Machine-learning estimates, not calculations

Crystal & Case & Theory & Remark & Result \\
\hline
monoclinic hafnium dioxide & pair made of a Ba substitutional on Hf and a vacancy on the Hf sublattice & ML-HSE06 & shallow levels aren't counted & transition level ε(4-/6-) measured from the VBM 3.08 eV \\
alpha-aluminium oxide & pair made of a Zr substitutional on Al and an interstitial Mn atom & ML-predicted HSE06 & shallow levels aren't counted & transition level ε(3+/2+) measured from the VBM 2.79 eV \\